Crystal  Symmetry  System  Theory  Remark  Result
Mo3NbB2C2  No. 38  -  ML-r2SCAN  -  modulus of elasticity in shear 205 GPa
Na3Rb3Sc4O9  P2/m  -  ML-HSE06  -  ε_inf 3.26
Ba7MgCu16O32  No. 82  -  ML-r2SCAN+U  -  modulus of elasticity in shear 32.3 GPa
Ir  No. 225  isolated Ge solute atom  ML-r2SCAN  -  E_sol relative to the pure solute element 0.46 eV
crystalline IrPt on amorphous ZrO2  -  -  ML-r2SCAN  a learned potential made the glass; this method failed a lab check  effective gate work function φm,eff 5.18 eV
MnW4  No. 190  (10-10) facet  ML-r2SCAN  -  electron work function 4.51 eV
sinoite (Si2N2O)  -  Al_Si  ML-r2SCAN  further charges may be stable  (-1/0) level relative to the valence band maximum 1.16 eV
MnPtSi  No. 216  (110) facet  ML-RPBE  -  E_ads(H) from RPBE -0.30 eV